ML estimates for known or invented materials:

* orthorhombic Y$_3$Ce$_3$Ge$_4$ in #38: ML-r²SCAN plasma energy 1.4 eV
* Sc3UV12C16 in I4/mmm: ML-r²SCAN K$_0$ 258 GPa
* crystalline Cu3Ta on amorphous HfO2 with 2 O/nm² between them: ML-r²SCAN (remark: a learned potential made the glass; this method failed a lab check) EWF 4.2 eV
* tetragonal MgCa$_4$O$_5$ in #79, V$_\text{Ca}$ (q = 0) center, calcium chemical potential at its upper limit: ML-r²SCAN formation energy E$_f$ 8.8 eV
* amorphous Ca40Al32Si28 oxide: ML-r2SCAN with HSE06's shift (remark: a learned potential made the glass; this method failed a lab check) predicted Tauc band gap 6.0 eV
* OsAlF in P21/c, (021) surface: ML-r2SCAN+rVV10 surface formation energy 1.1 J/m2
* PbSe(100) [Fm$\bar{3}$m] on Li$_2$PdO$_2$(001) [Immm]: ML-r2SCAN+rVV10 with HSE06 band edges barrier height for holes going from the film to the substrate 1.1 eV
* cubic Ga$_5$Bi$_3$O$_{12}$ in #230, Mg$_\text{Ga}$ center, optimal growth conditions for forming the defect: ML-r2SCAN with HSE06 band edges (remark: further charges may be stable) defect formation enthalpy with the Fermi energy at midgap -0.6 eV
* monolayer BiOBr supported on Sb(01$\bar{1}$2): ML-r2SCAN+rVV10 with HSE06 band edges (remark: this method failed a lab check) n-type Schottky barrier height -0.3 eV
* orthorhombic Co$_3$Ga$_{12}$Ca$_2$Sb$_9$ in #71: ML-r²SCAN predicted E$_g$ 0.0 eV
* cubic AlPd$_2$Zr (110) in #225: ML-RPBE RPBE adsorption energy of H -0.5 eV
* amorphous Ge14In20P66: ML-r2SCAN with HSE06's shift (remark: a learned potential made the glass; this method failed a lab check) predicted Tauc band gap 1.7 eV
* hexagonal Ba$_3$SbN in #194, S$_\text{Sb}$ center: ML-DD-RSH-CAM (remark: further charges may be stable) trap level E$_t$ − E$_v$ (1+/0) 1.3 eV
* copper metaborate in C2/c, #15: ML-HSE clamped-ion dielectric permittivity ε(∞) 3.4
* orthorhombic BeNa$_2$I$_4$ in #62: ML-HSE predicted E$_g$ 5.0 eV
* NiP2 in Pnnm: ML-r²SCAN α$_V$/3 at 300 K 8 ppm/K